Estimates, from a fitted model

Columns: ML-estimated lattice constant a [nm]; ML-estimated atomic volume [Å³/atom]
Re₀.₈₉B₂W₀.₁₁ (P6₃/mmc): 0.2934, 9.1
Nb3Rh0.16Au0.84 (Pm-3n): 0.5429, 17.5
Zr₂.₉₂Ti₀.₀₈Ni₄Bi₄ (I4̄2m): 0.664, 21
K₂B₃ (I4/mmm): 0.5053, 20
CoNi2Pb2Se2 (R-3m): 0.5512, 18.5
TbSbPt (F-43m): 0.651, 23
(PF4)2RuCl6 (Fm-3m): 1.008, 19.8
TiAl₀.₄Si₀.₆Co₂ (Fm3̄m): 0.6087, 12.1
ZnSi5H6N8 (P3121): 0.835, 10.7
Hf5Zn8 (I-43m): 0.784, 17.1
Tb₀.₉₂NiBi₄.₀₈ (F4̄3m): 0.747, 27
Mn₃Si₀.₀₂Ge₀.₉₈N₀.₇₅ (I4/mcm): 0.5658, 12.1
HgCu₃N (Pm3̄m): 0.4145, 13.5
Sr₁₃Fe₆N₁₂H₈ (P6₃/m): 0.694, 16.0
NbPd₂ (P6₃/mmc): 0.3197, 15.3
Ba₃NaMoO₆ (R3̄c): 0.964, 16.3
MgIn₂SnAs₄ (I4̄2m): 0.6025, 27
antiperovskite Ti₃InN: 0.4226, 14.7
Y10B3Os (P63/mmc): 0.896, 24
Sr₂PCl (R3̄m): 0.4446, 30
Ni₀.₆Cu₀.₄Al₂S₄ (Fd3̄m): 1.016, 17.4
Zn₀.₀₈Cu₀.₉₂Cl₂ (R3̄m): 0.645, 22
CuMg0.9Sr0.1Ge (F-43m): 0.675, 17.3
Fe₀.₃₂Cu₀.₆₈Al₂O₄ (Fd3̄m): 0.849, 9.6